Compound & Space group & Functional & F_vib including zero-point energy at 200 K [meV/atom] \\
\hline
CaCu2O2 & I41/amd & ML-r²SCAN & 30.3 \\
AgSr2O3 & Cmcm & ML-r²SCAN & 26.5 \\